Machine-learning estimates, not calculations

Compound	Space group	System	Method	Remark	Result
hafnon, HfSiO4	-	nearest-neighbor pair of Si replacing a Hf atom and a Sc atom occupying a Si site	ML-predicted HSE06	shallow levels aren't counted	ε(+1/0) referenced to the valence band edge 0.73 eV
germanium	-	F_Ge-Ni_i pair	ML-HSE06	shallow levels aren't counted	+1/0 thermodynamic level (from VBM) 0.33 eV
diamond (C)	-	B on C's site next to In on C's site	ML-predicted HSE06	shallow levels aren't counted	transition level above valence band (+1/0) 0.7 eV
monoclinic HfO2	-	1NN complex of a single Al atom replacing Hf with Sr at a site normally held by Hf	ML-predicted HSE06	shallow levels aren't counted	0/-1 level, VBM-referenced 0.8 eV
rutile GeO2	-	As at a Ge site paired with K replacing a Ge atom	estimated HSE06	shallow levels aren't counted	transition level above valence band (+1/0) 0.65 eV
bulk 2H-MoS2	-	nearest-neighbour pair of Be at a site normally held by Mo and one Ti atom in place of a host Mo atom	estimated HSE06	shallow levels aren't counted	E(0/-1) − E_VBM 0.03 eV
rhombohedral perovskite LaAlO3	-	Ti_La-Li_i complex	ML-HSE06	shallow levels aren't counted	ε(+2/+1) above the valence band maximum 3.05 eV
2H-WS2	P63/mmc	Mo_W-Sn_W pair	surrogate HSE06	shallow levels aren't counted	ε(-1/-2) − E_V 0.6 eV
wurtzite AlN	-	Ga atom occupying an Al site paired with a Mn atom occupying an Al site	estimated HSE06	shallow levels aren't counted	ε(+1/0) referenced to the valence band edge 1.33 eV
silicon	-	nearest-neighbour pair of interstitial Mn and Ge substituting for Si	ML-HSE06	shallow levels aren't counted	transition level above valence band (+2/+1) 0.34 eV
zinc-blende BAs	-	nearest-neighbour pair of W occupying one B site and As at a site normally held by B	ML-HSE06	shallow levels aren't counted	transition level above valence band (+2/+1) 0.79 eV
β-Si3N4	P63/m	germanium substituting for silicon paired with a Sr_Si substitution	ML-estimated HSE06	shallow levels aren't counted	+1/0 ionization level above the VBM 0.6 eV
HfZrO4	Pc	nearest-neighbour pair of a single Sr atom replacing Hf and Cu substituting for Zr, an ordered alloy	ML-estimated HSE06	shallow levels aren't counted	E(-4/-5) − E_VBM 3.48 eV
4H-SiC	-	nearest-neighbour pair of the Cr interstitial and substitutional S on the Si site	ML-estimated HSE06	shallow levels aren't counted	+1/0 ionization level above the VBM 2.36 eV
zinc-blende GaAs	-	Mg substituting for Ga paired with Ti in place of one Ga atom	estimated HSE06	shallow levels aren't counted	thermodynamic charge transition level (0/-1) from the valence band 0.98 eV
α-quartz SiO2	-	Al on Si's site next to Re on Si's site	ML-estimated HSE06	shallow levels aren't counted	transition level above valence band (-1/-2) 7.26 eV
orthorhombic Si2N2O	-	C_N substitutional defect paired with S on the N sublattice at nearest-neighbour distance	estimated HSE06	shallow levels aren't counted	energy of the +1/0 transition above the valence band top 1.81 eV
bulk hexagonal BN	-	missing B atom beside Li on the B site	ML-HSE06	shallow levels aren't counted	ε(-2/-3) referenced to the valence band edge 4.41 eV
fluorite CeO2	-	Nb on Ce's site next to a vacancy of Ce	ML-estimated HSE06	shallow levels aren't counted	thermodynamic +2/+1 level above the valence band 0.83 eV
InGaZnO4	P2/m	complex of I substituting for O and a H atom at an interstitial site, an ordered alloy	estimated HSE06	shallow levels aren't counted	+3/+2 level relative to the VBM 0.01 eV
β-Ga2O3	C2/m	lanthanum replacing a gallium atom next to substitutional niobium on the gallium sublattice	surrogate HSE06	shallow levels aren't counted	location of ε(+2/+1) above the valence band edge 2.87 eV
zincite (ZnO)	-	interstitial N next to interstitial O	ML-estimated HSE06	shallow levels aren't counted	0/-1 charge-state transition energy above the VBM 1.93 eV
wurtzite GaN	P63mc	1NN complex of Mg at a site normally held by Ga with substitutional Cu on the Ga site	ML-predicted HSE06	shallow levels aren't counted	transition level above valence band (0/-1) 0.38 eV
hexagonal La2O3	-	first-neighbour pair formed by an interstitial C atom and As at a site normally held by O	surrogate HSE06	shallow levels aren't counted	location of ε(+3/+1) above the valence band edge 3.06 eV
cubic Y2O3	Ia-3	As replacing an O atom paired with a Sr_Y substitution	ML-HSE06	shallow levels aren't counted	transition level above valence band (+1/0) 2.39 eV
zinc-blende GaP	F-43m	Cu substituting for Ga beside substitutional B on the Ga sublattice	ML-estimated HSE06	shallow levels aren't counted	-1/-2 ionization level above the VBM 0.83 eV
zinc-blende InP	-	substitutional Hf on the In sublattice next to a Be interstitial	ML-predicted HSE06	shallow levels aren't counted	position of the +3/+1 level above the VBM 0.86 eV
rutile SnO2	-	As substituting for O paired with an extra, interstitial Fe atom	ML-HSE06	shallow levels aren't counted	thermodynamic charge transition level (+7/+5) from the valence band 0.38 eV
zinc-blende ZnTe	-	complex of manganese at a zinc site and a H_i interstitial	ML-HSE06	shallow levels aren't counted	0/-1 ionization level above the VBM 1.49 eV
alpha-Al2O3	-	nearest-neighbour configuration of a single Ga atom replacing Al and one Ni atom in an interstitial position	ML-predicted HSE06	shallow levels aren't counted	0/-2 level relative to the VBM 7.15 eV
wurtzite BeO	-	vacancy left by a missing O atom adjacent to an interstitial K atom	estimated HSE06	shallow levels aren't counted	0/-1 charge-state transition energy above the VBM 6.94 eV
zircon, ZrSiO4	-	first-neighbour pair formed by Ag on the Zr sublattice and the Li_i defect	ML-predicted HSE06	shallow levels aren't counted	+1/0 thermodynamic level (from VBM) 0.27 eV